formula  symmetry  theory  average electron effective mass [m₀]
C30K22Co2Mo4O10  P-1  ML-r2SCAN+rVV10  9
La2VP2PtO10  P-1  ML-DFT-r2SCAN  9
rubidium tetrachlorozincate (Rb2ZnCl4)  Pnma  ML-r2SCAN+rVV10  0.5
AgYS2  P-3m1  ML-DFT-r2SCAN  0.7
Hf2H8C9S3O10  P2  ML-DFT-r2SCAN  7
NiFeAs4O12  Pbcm  ML-r2SCAN+U  0.4
Ra2HfTiF12  Fm-3m  ML-DFT-r2SCAN  37
InBi7S12  I4/m  ML-r2SCAN+rVV10  0.3
UPaK2S6  P1  ML-r2SCAN+rVV10  10
Ag3Na2KC6N6  P4/mmm  ML-DFT-r2SCAN  0.6
CrLi3H2O2  Cmmm  ML-DFT-r2SCAN  1.9
Ag2ZnGeS3Se  Cm  ML-HSE06 with spin-orbit coupling where it matters  0.18
RuSc23Y8O48  P2  ML-DFT-r2SCAN  19
LiYMo2O8  I-4  ML-DFT-r2SCAN  2.6
BiSnPuCeH2I9  P21/c  ML-r2SCAN+rVV10  19
Tl2CsAtF2  P21/m  ML-r2SCAN+rVV10  0.6
CaGa2N2  P-6m2  ML-DFT-r2SCAN  0.18
TlSn2VCl8  P-1  ML-r2SCAN+rVV10  11
Cs3Na3Zn7Cu2P14  P-3m1  ML-DFT-r2SCAN  0.4
La2B5H11C6O16  P-1  ML-r2SCAN+rVV10  23
SrBaB2O5  P-1  ML-DFT-r2SCAN  0.5
C6H7ClBi2O2  P-1  ML-r2SCAN+rVV10  2.1
HgSrO2  Cm  ML-DFT-r2SCAN  0.7
TaCs2SeCl5  I4mm  ML-r2SCAN+rVV10  1.9
Mg15Cs2H32  C2/m  ML-r2SCAN+rVV10  0.7
ZnBeTe2  R-3m  ML-r2SCAN+rVV10  0.4
Ag2CdGeTe4  P-1  ML-r2SCAN+rVV10  0.14
B4H16Ta2N2O8  P21/c  ML-r2SCAN+rVV10  3
inverse spinel nickel aluminum oxide  Imma  ML-r2SCAN+U  4
hafnium pyrophosphate (HfP2O7)  P212121  ML-DFT-r2SCAN  1.9
Ca4SnSe5  I4  ML-DFT-r2SCAN  0.4
W8HgSrS16  I-4  ML-DFT-r2SCAN  2.2